{"formula": "Ti2Ru3Al3", "sg": "Pmmm", "xc": "ML-r²SCAN", "interband imaginary permittivity ε″ at 3 eV": 21.3}
{"formula": "Zr4SnSi3", "sg": "Pm", "xc": "ML-r²SCAN", "remark": "probably metallic, and in good metals electrons carry most of the heat", "κ_min [W/m-K]": 1.05}
{"formula": "orthorhombic Eu3Ge5", "sg": "Cmcm", "xc": "ML-r²SCAN", "unscreened free-electron (Drude) plasma energy [eV]": 2.06}
{"formula": "Sr2InMoO6", "sg": "I4/mmm", "case": "at 300 K", "xc": "ML-r2SCAN+U", "heat-capacity-weighted anharmonic linewidth (% of frequency)": 4.25}